Estimates for ideal, clean interfaces

[ML-estimated r2SCAN+rVV10] W (110)/YPO4 (100) interface (remark: this method failed a lab check: a work of adhesion's change between two substrates): interfacial cleavage energy = 1.03 J/m^2
[ML-estimated r2SCAN+rVV10] P63/mmc Tl(0001) on Fd-3m ScNi2(111): work of separation (WoS) = 2.18 J/m^2
[ML-estimated r2SCAN+rVV10] CuAl (001) (C2/m) grown on CuSe2 (010) (Pnnm): work of separation (WoS) = 1.56 J/m^2
[ML-estimated r2SCAN+rVV10] NdAlO3 (0001) (R-3c) grown on ScNbO4 (010) (P2/c): work of separation (WoS) = 1.81 J/m^2